## orthorhombic HgMg2SiS4 in Pmn21, no. 31, vacant mercury site
ML-r2SCAN with HSE06 band edges results
remark: further charges may be stable
charge-state transition level (0/-) referenced to the VBM: 0.76 eV